Machine-learning estimates for possibly hypothetical materials.

Calculations on Rb11Cu4I7 [P-3m1] with ML-r2SCAN+rVV10 yield a predicted band gap Eg of 1.54 eV. With ML-r2SCAN+rVV10, we obtain for Sr2Ca4Sb3F2 [I4/mmm] a predicted band gap Eg of 0.00 eV. With ML-DFT-r2SCAN, we obtain for AcNbO5 [Immm] a predicted band gap Eg of 2.01 eV. Calculations on ScTaP [Fmm2] with ML-DFT-r2SCAN yield a predicted band gap Eg of 0.00 eV.